Estimated by a model fitted to DFT

According to surrogate HSE06, a complex of germanium replacing a zinc atom and scandium substituting for zinc in wurtzite ZnO (remark: shallow levels aren't counted) has a transition level above valence band (+2/+1) of 1.95 eV. According to estimated HSE06, Cd on Sc's site next to Mg on Sc's site in cubic Sc2O3 (remark: shallow levels aren't counted) has a thermodynamic charge transition level (0/-1) from the valence band of 1.24 eV. According to ML-HSE06, a nearest-neighbor pair of a Hf_W substitution and a Hf atom occupying a W site in bulk 2H-WSe2 (remark: shallow levels aren't counted) has a transition level above valence band (-1/-2) of 0.5 eV. At the ML-HSE06 level, a vacancy left by a missing O atom next to a single Li interstitial in HfZrO4 (Pc) (an ordered alloy) (remark: shallow levels aren't counted) shows a thermodynamic charge transition level (+1/0) from the valence band of 4.74 eV. According to ML-HSE06, a complex of lutetium in place of one aluminum atom and an extra, interstitial hydrogen atom in zinc-blende AlAs (remark: shallow levels aren't counted) has a +1/-1 level relative to the VBM of 1.06 eV. At the ML-HSE06 level, La replacing a Hf atom beside substitutional Ba on the Hf sublattice in monoclinic HfO2 (remark: shallow levels aren't counted) shows a +1/0 charge-state transition energy above the VBM of 0.48 eV. At the ML-predicted HSE06 level, substitutional Mg on the Sn site as a nearest neighbour of Cu at a site normally held by Sn in rutile SnO2 (remark: shallow levels aren't counted) shows a +1/0 ionization level above the VBM of 0.42 eV. At the estimated HSE06 level, the S_C-W_Si pair in 4H-SiC (remark: shallow levels aren't counted) shows a ε(+1/0) referenced to the valence band edge of 2.68 eV. At the ML-estimated HSE06 level, substitutional Al on the In sublattice next to substitutional Cl on the P sublattice in ZB InP (remark: shallow levels aren't counted) shows a +2/+1 ionization level above the VBM of 1.07 eV. According to ML-HSE06, selenium replacing a nitrogen atom beside hafnium replacing an aluminum atom in wurtzite AlN (remark: shallow levels aren't counted) has a transition level above valence band (+2/+1) of 3.84 eV. At the ML-predicted HSE06 level, interstitial Cu beside a P_Si substitution in silicon (remark: shallow levels aren't counted) shows a +1/0 level relative to the VBM of 0.74 eV. At the surrogate HSE06 level, the V_Sb-Fe_i complex in zinc-blende GaSb (remark: shallow levels aren't counted) shows a ε(+1/0) − E_V of 0.28 eV. At the estimated HSE06 level, an interstitial Cu atom and a single Hf atom replacing Al on neighbouring sites in α-Al2O3 (remark: shallow levels aren't counted) shows a +2/+1 level, VBM-referenced of 5.96 eV. According to ML-HSE06, a Ga atom occupying an As site beside Cl substituting for As in CuAu-I ordered InGaAs2 (P-4m2) (an ordered alloy) (remark: shallow levels aren't counted) has a ε(+1/0) referenced to the valence band edge of 0.07 eV. At the ML-predicted HSE06 level, Cd on Zn's site next to Zr on Zn's site in zinc-blende ZnSe (remark: shallow levels aren't counted) shows a ε(+2/+1) − E_V of 1.85 eV. At the estimated HSE06 level, a C_S substitution paired with tin substituting for molybdenum in bulk 2H-MoS2 (remark: shallow levels aren't counted) shows a (-1/-2) level measured from the valence band maximum of 0.81 eV. At the surrogate HSE06 level, the Li interstitial immediately neighbouring Na substituting for Ge in rutile GeO2 (P42/mnm) (remark: shallow levels aren't counted) shows a (+1/0) level measured from the valence band maximum of 0.47 eV. At the ML-HSE06 level, C substituting for O and substitutional Sr on the Ti site on neighbouring sites in anatase TiO2 (remark: shallow levels aren't counted) shows a transition level above valence band (+2/0) of 3.27 eV. At the ML-HSE06 level, interstitial Co as a nearest neighbour of a single Se atom replacing N in wurtzite GaN (P63mc) (remark: shallow levels aren't counted) shows a location of ε(+2/0) above the valence band edge of 3.19 eV. At the ML-estimated HSE06 level, the B_Zr substitutional defect next to the Ni-on-Zr substitution in monoclinic ZrO2 (remark: shallow levels aren't counted) shows a ε(-1/-2) above the valence band maximum of 1.88 eV. According to estimated HSE06, Ga on Si's site next to Sr on Si's site in quartz (SiO2) (P3221) (remark: shallow levels aren't counted) has a ε(-2/-3) − E_V of 4.76 eV. At the surrogate HSE06 level, a complex of N replacing a P atom and a C_i interstitial in cubic GaP (remark: shallow levels aren't counted) shows a transition level above valence band (-1/-2) of 1.77 eV. At the ML-HSE06 level, substitutional C on the Be site and Mg occupying one Be site side by side in wurtzite BeO (remark: shallow levels aren't counted) shows a +2/0 ionization level above the VBM of 4.98 eV. According to ML-HSE06, substitutional Ca on the Ga site directly beside the Cl_As substitutional defect in zinc-blende GaAs (F-43m) (remark: shallow levels aren't counted) has a ε(+1/-1) referenced to the valence band edge of 1.25 eV. At the surrogate HSE06 level, the nearest-neighbour pair of N occupying one Si site and substitutional Al on the Ge site in SiGe, ordered as zinc blende (the real alloy is random) (remark: shallow levels aren't counted) shows a thermodynamic 0/-1 level above the valence band of 0.79 eV. At the estimated HSE06 level, the As-on-In substitution paired with one Se atom in place of a host O atom at nearest-neighbour distance in InGaZnO4 (P2/m) (an ordered alloy) (remark: shallow levels aren't counted) shows a +2/0 thermodynamic level (from VBM) of 2.45 eV. At the estimated HSE06 level, La occupying one Zn site next to substitutional In on the Zn site in ZnTe (F-43m) (remark: shallow levels aren't counted) shows a +2/0 ionization level above the VBM of 2.22 eV. At the ML-HSE06 level, the 1NN complex of the In_La substitutional defect with Sc substituting for Al in rhombohedral LaAlO3 (remark: shallow levels aren't counted) shows a transition level above valence band (+1/0) of 0.27 eV. According to ML-predicted HSE06, interstitial Fe next to interstitial O in β-Si3N4 (remark: shallow levels aren't counted) has a transition level above valence band (+1/0) of 1.66 eV. At the estimated HSE06 level, Al on the Hf site paired with Sr in place of one Si atom in hafnon, HfSiO4 (remark: shallow levels aren't counted) shows a transition level above valence band (0/-1) of 1.44 eV. At the ML-predicted HSE06 level, B on the Ge sublattice with Pt at a site normally held by Ge as its nearest neighbour in diamond-cubic Ge (remark: shallow levels aren't counted) shows a ε(-1/-2) − E_V of 0.72 eV. At the surrogate HSE06 level, the Cd_Y substitutional defect and the Se_O substitutional defect side by side in cubic Y2O3 (Ia-3) (remark: shallow levels aren't counted) shows a ε(0/-1) − E_V of 1.83 eV.